Surrogate-model predictions for known or invented materials (not calculations):

ML-r2SCAN run on triclinic CaSi2O5, Ca_Si–Si_Ca double antisite, charge: 0 finished: antisite pair formation energy (nearby sites) = 5.34 eV
ML-r2SCAN run on Cs3INb2O6Cl6 [Cc], (010) slab finished: surface formation energy = 0.18 J m⁻²
ML-r²SCAN with HSE06 band edges run on Zn2Y2AcCsS7 [P-4m2], sulfur-on-zinc antisite (S(Zn)) (remark: further charges may be stable) finished: (0/1-) thermodynamic transition level above the valence band edge = 1.44 eV
ML-r²SCANh run on Cs2GeO3 [P21/c] finished: ε(0) = 8.8
ML-r²SCAN+rVV10 run on V2AlC(0001) on a HfIr3(111) substrate (remark: this method failed a lab check) finished: ideal work of separation (W_sep) = 5.98 J m⁻²
ML-HSE06 run on RuCaF6 [P312], (2-1-12) slab, from the bulk band edges finished: ionization potential = 8.29 eV
ML-HSE06 with spin–orbit coupling run on In0.25Ga0.75As0.1875Sb0.8125/InAs0.125P0.875 on GaSb(001) (remark: this method failed a lab check) finished: CBO (InAs0.125P0.875 relative to In0.25Ga0.75As0.1875Sb0.8125) = -0.18 eV
ML-r2SCAN run on Ti2SrC3 [P6_3mc], (0001) slab finished: surface formation energy = 0.88 J m⁻²
ML-HSE06 with spin–orbit coupling run on In0.4375Ga0.5625As0.1875P0.8125/InxGa1−xAs (x = 0.6875) heterostructure, pseudomorphic on InP(110) (remark: this method failed a lab check) finished: VBO (In0.4375Ga0.5625As0.1875P0.8125 relative to In0.6875Ga0.3125As) = -0.28 eV
ML-r2SCAN run on Sr2La3Ge7 [P-62m] finished: free-carrier plasma frequency = 2.37 eV
ML-r2SCAN run on ScTa [Cmcm], (021) slab finished: work function φ = 3.36 eV
ML-r²SCAN with HSE06 band edges run on Ca5Au2 contact on Si(110) (remark: this method failed a lab check) finished: n-type SBH = 0.52 eV
ML-r²SCAN+rVV10 run on P63mc BeO(11-20) on I4mm Pb2ZrTiO6(110) [perovskite (100)] (remark: this method failed a lab check) finished: ideal work of separation (W_sep) = 1.53 J m⁻²
ML-r2SCAN run on W3Ga/Al2O3, interfacial oxygen 4.5 nm⁻² (remark: a learned potential made the glass) finished: unrelaxed W_sep = 2.08 J m⁻²
ML-r2SCAN run on Ir43Fe14Sm6 [P-43m], (210) slab finished: ΔE_H* (r2SCAN) = -0.88 eV
ML-r2SCAN run on Mo3Cr/Al2O3 (remark: a learned potential made the glass) finished: unrelaxed W_sep = 2.34 J m⁻²
ML-r²SCAN+U run on WTa3Ba2O12 [R-3m] finished: bulk modulus = 130 GPa
ML-r²SCAN with HSE06's shift run on amorphous Si17Ge8Se75 (remark: a learned potential made the glass; this method failed a lab check) finished: estimated Tauc band gap = 1.83 eV
ML-HSE06 with spin–orbit coupling run on Si1−xGex (x = 0.4375)/Si1−xGex (x = 0.53125) heterostructure, pseudomorphic on Ge0.9375Sn0.0625(001) (remark: this method failed a lab check) finished: CBO (Si0.46875Ge0.53125 relative to Si0.5625Ge0.4375) = 0.08 eV
ML-r²SCAN+rVV10 run on amorphous Zr42Si32Hf26 oxide (remark: a learned potential made the glass) finished: E = 110 GPa
ML-r2SCAN run on Ag3Sn on GaN(000-1) finished: interfacial energy γ = 1.32 J m⁻²
ML-r2SCAN run on ZrPbMg14Te16 [I-4m2] finished: bulk modulus = 36.7 GPa
ML-r2SCAN run on Remeika phase Sn13Rh4Ca3, Sn_Ca–Ca_Sn double antisite, charge: 0 finished: antisite pair formation energy (nearby sites) = 0.99 eV
ML-r²SCAN with HSE06 band edges run on Ta2Ni contact on c-BN(110) (remark: this method failed a lab check) finished: n-type SBH = 3.07 eV
ML-DD-RSH-CAM run on AgLaSrSe2S [Cmcm], vacant silver site (Vac(Ag)) (remark: further charges may be stable) finished: (0/1-) thermodynamic transition level above the valence band edge = 0.30 eV
ML-HSE06 run on BiLu3S6 [Ia-3], (111) slab, from the bulk band edges finished: ionization potential = 6.16 eV
ML-r2SCAN run on Cu2CaO2 [P4_12_12] finished: effective mass (holes) = 3.20 mₑ
ML-r²SCAN+U run on AmFe2BaO5 [P4/mmm], T/K = 300 finished: isotopically pure κph = 5.0 W/(m·K)
ML-r2SCAN run on ordered Hf3.5Zr2.5CN4 [Immm], neutral vacant zirconium site (Vac(Zr)), in the zirconium-rich limit finished: defect formation enthalpy ΔHf = 2.77 eV
ML-r2SCAN run on SnTiCa4O8 [C2/m] (remark: without LO-TO splitting) finished: highest phonon wavenumber at q = 0 (without LO–TO splitting) = 726 1/cm
ML-r²SCAN+rVV10 run on RbScTe2 [R-3m] finished: estimated E_gap = 1.11 eV
ML-r2SCAN run on Rh5RuTa6 [Immm] finished: bulk modulus = 262 GPa